A fitted model's guesses for known or invented materials (not simulated directly):

| Crystal | Space group | Functional | Remark | Result |
|---|---|---|---|---|
| thorium(IV) oxide (ThO2) | Pca21 | ML-r²SCAN | - | static k value 23.7 |
| Y3Ir on amorphous SiO2 | - | ML-r²SCAN | a learned potential made the glass; this method failed a lab check | effective work function (EWF) 3.15 eV |
| CsCr2CuSe4 | Cmcm | ML-r²SCAN | - | formation enthalpy -0.85 eV per atom |
| RbNbTeO6 | Imma | ML-r²SCAN | without LO-TO splitting | highest optical phonon frequency at Γ 898 cm⁻¹ |
| N14H14S2 | P21/c | ML-r²SCAN+rVV10 | - | effective mass of a hole (m*_h) 9.1 m₀ |
| Nb4MoGa5 | I4/m | ML-r²SCAN | - | incompressibility 165 GPa |
| amorphous SiO2/HfO2 with a mixed-oxide dipole layer (50% Rb, 50% Sr) | - | ML-r²SCAN | a learned potential made the glass; this method failed a lab check; the HfO2 is largely crystalline | V_th shift -1.766 V |
| PbVF6 | P-1 | ML-r²SCAN+U | - | formation enthalpy -2.90 eV per atom |